Machine-learning estimates, not calculations

P6/mmm YGa2(10-11)/Pm-3m ZrRh3(100) interface | surrogate r2SCAN+rVV10 | work of separation: 3.98 J/m2
P4/nmm Ta2Se(001)/P6_3/mmc Ru(0001) interface | surrogate r2SCAN+rVV10 | work of separation: 1.56 J/m2
Be(0001) on GeO2(110) (rutile structure) | surrogate r2SCAN+rVV10 (remark: this method failed a lab check: a work of adhesion's change between two substrates) | work of separation: 1.19 J/m2
Y(0001)/SiO2(0001) (quartz type) | surrogate r2SCAN+rVV10 (remark: this method failed a lab check: a work of adhesion's change between two substrates) | work of separation: 0.37 J/m2
P4_2/mnm MoO2(100)/Pm-3m LuMg(110) interface | surrogate r2SCAN+rVV10 | work of separation: 3.12 J/m2
P2_13 RuSi(110)/Pn-3m Ag2O(110) interface | surrogate r2SCAN+rVV10 | work of separation: 3.24 J/m2
P2_13 PdGa(110)/P2_13 RhSi(100) interface | surrogate r2SCAN+rVV10 | work of separation: 2.69 J/m2
P63/mmc Sr(10-11) on Pna21 BiInO3(100) | surrogate r2SCAN+rVV10 (remark: this method failed a lab check: work of separation) | work of separation: 2.23 J/m2